Surrogate-model predictions for known or invented materials:

We ran ML-r2SCAN+rVV10 with HSE06 band edges on α-Al(111) on a monoclinic Zn2V2O7(021) substrate (remark: this method failed a lab check) and found that its Schottky barrier Φn is 0.30 eV.
When P3121 Se(10-10) on R-3c LaAlO3(0001) is calculated with ML-r2SCAN+rVV10 (remark: this method failed a lab check), the W_sep is 0.41 J m-2.
When the (001) surface of monoclinic Zn2ZrO4 (zinc zirconium oxide) (C2/m, #12) is calculated with ML-r²SCAN, the ionisation energy is 6.59 eV.
We ran ML-r2SCAN+rVV10 on triclinic BaH4PtSr (P1, #1) and found that its K0 is 42.8 GPa.
We ran ML-DD-RSH-CAM on an Al antisite on the Se site in tetragonal silver aluminum selenide (AgAlSe2) (I-42d, #122) (remark: further charges may be stable) and found that its (0/-1) CTL above the VBM is 2.08 eV.
When tetragonal Lu2Nb3N (lutetium niobium nitride) (P4/nmm, #129) is calculated with ML-r²SCAN, the K0 is 125 GPa.
When the (10-10) surface of MgPtSbO6 (P-31c) is calculated with ML-BEEF-vdW, on RPBE's structures, the BEEF-vdW adsorption energy of CO is -1.03 eV.
When Au(111) on CaO(001) (rock salt structure) is calculated with ML-r2SCAN+rVV10 (remark: this method failed a lab check), the W_sep is 0.82 J m-2.
When the interface of CdSSe (Se content 50%) with InAlAs (In content 75%) on In0.375Al0.625As(001) is calculated with ML-HSE06 + SOC (remark: this method failed a lab check), the VBO (CdS0.5Se0.5 − In0.75Al0.25As) is -0.97 eV.
When N migration by the vacancy mechanism in Nb4N5 (I-4m2) (path: the easiest) is calculated with ML-r2SCAN on a learned potential's paths, the migration energy ΔEm is 2.83 eV.
When monoclinic Mg3NbVSe9 (magnesium niobium vanadium selenide) (C2/c, #15) is calculated with ML-HSE06, the high-frequency dielectric constant is 10.6.
We ran ML-r2SCAN+rVV10 on monolayer ZrNCl in contact with VSe2 and found that its unrelaxed interfacial cleavage energy is 0.24 J m-2.
We ran an ML model of a dielectric-dependent hybrid + SOC on the interface of Ba0.5Pb0.5TiO3 with BaTiO3 on BaSnO3(001) (remark: this method failed a lab check) and found that its CBO (BaTiO3 − Ba0.5Pb0.5TiO3) is 0.03 eV.
We ran ML-r2SCAN+rVV10 on Fe(110) on LaInO3(100) (orthorhombic perovskite structure) (remark: this method failed a lab check) and found that its W_sep is 2.26 J m-2.
We ran ML-HSE06 on orthorhombic B4CN3Rb (Amm2, #38) and found that its estimated bandgap energy is 1.93 eV.
When the (0001) surface of rhombohedral Tm3CrO6 (thulium chromium oxide) (R-3, #148) (from the bulk band edges) is calculated with ML-HSE06 (remark: 4f levels left out), the ionisation energy is 5.73 eV.